Surrogate-model predictions

{"compound": "ZrGe2(021) on top of Ta(110)", "method": "ML-r2SCAN+rVV10", "work of separation W_sep [J/m²]": 3.6}
{"compound": "AgAlTe2(110) on top of PbCl2(100)", "method": "ML-r2SCAN+rVV10", "work of separation W_sep [J/m²]": 0.51}
{"compound": "TaIr3(100) on top of YOF(0001)", "method": "ML-r2SCAN+rVV10", "remark": "this method failed a lab check: work of separation", "work of separation W_sep [J/m²]": 0.74}
{"compound": "Pt3Ge2(100) on top of RbLuO2(10-14)", "method": "ML-r2SCAN+rVV10", "remark": "this method failed a lab check: work of separation", "work of separation W_sep [J/m²]": 1.45}
{"compound": "PrH2(111) on top of WTe2(001)", "method": "ML-r2SCAN+rVV10", "work of separation W_sep [J/m²]": 0.8}
{"compound": "Nb2Se(001) on top of Ni(111)", "method": "ML-r2SCAN+rVV10", "work of separation W_sep [J/m²]": 2.48}
{"compound": "Nb3Sn(110) on top of AlSb(110)", "method": "ML-r2SCAN+rVV10", "remark": "this method failed a lab check: work of separation", "work of separation W_sep [J/m²]": 3.15}
{"compound": "Ru(10-10) on top of ScGe(001)", "method": "ML-r2SCAN+rVV10", "work of separation W_sep [J/m²]": 3.65}
{"compound": "Fm-3m LaS(100) on Fm-3m Rb2Se(111)", "method": "ML-r2SCAN+rVV10", "remark": "this method failed a lab check: work of separation", "work of separation W_sep [J/m²]": 0.26}
{"compound": "IrSi(101) on top of Cu(111)", "method": "ML-r2SCAN+rVV10", "work of separation W_sep [J/m²]": 3.49}
{"compound": "I4/mmm Na4OI2(001) on Fm-3m BaSe(100)", "method": "ML-r2SCAN+rVV10", "work of separation W_sep [J/m²]": 0.46}
{"compound": "bcc W(111) on top of RbTmO2(0001)", "method": "ML-r2SCAN+rVV10", "remark": "this method failed a lab check: work of separation", "work of separation W_sep [J/m²]": 0.42}
{"compound": "P63/mmc Lu(10-10) on P63/mmc Ti(10-11)", "method": "ML-r2SCAN+rVV10", "work of separation W_sep [J/m²]": 3.29}
{"compound": "P63/mmc NiSb(10-11) on Fm-3m Co2FeAl(100)", "method": "ML-r2SCAN+rVV10", "work of separation W_sep [J/m²]": 3.68}
{"compound": "Mg(0001) on ScB2(10−11) (aluminium diboride structure)", "method": "ML-r2SCAN+rVV10", "remark": "this method has passed no lab check, and failed one on pairs that react", "work of separation W_sep [J/m²]": 1.77}
{"compound": "MgAl2C2(10-11) on top of monoclinic HfO2(11-1)", "method": "ML-r2SCAN+rVV10", "work of separation W_sep [J/m²]": 1.52}
{"compound": "P6/mmm LaGa2(10-12) on Pm-3m ThRh3(100)", "method": "ML-r2SCAN+rVV10", "work of separation W_sep [J/m²]": 3.78}
{"compound": "Os(10-10) on top of Ca(100)", "method": "ML-r2SCAN+rVV10", "work of separation W_sep [J/m²]": 2.79}
{"compound": "Ti2GaN(0001) on top of Rh(100)", "method": "ML-r2SCAN+rVV10", "work of separation W_sep [J/m²]": 6.48}
{"compound": "Ca(001) on PbO(001) (litharge structure)", "method": "ML-r2SCAN+rVV10", "remark": "this method failed a lab check: a work of adhesion's change between two substrates", "work of separation W_sep [J/m²]": 0.46}
{"compound": "TiAl(110) on top of Pd3Te2(021)", "method": "ML-r2SCAN+rVV10", "work of separation W_sep [J/m²]": 3.08}
{"compound": "Fm-3m Al(111) on Fm-3m KI(110)", "method": "ML-r2SCAN+rVV10", "remark": "this method failed a lab check: work of separation", "work of separation W_sep [J/m²]": 0.28}
{"compound": "Y2C3(100) on top of ZrGe(110)", "method": "ML-r2SCAN+rVV10", "work of separation W_sep [J/m²]": 2.1}
{"compound": "Ge2ON2(110) on top of InN(10-10)", "method": "ML-r2SCAN+rVV10", "work of separation W_sep [J/m²]": 2.01}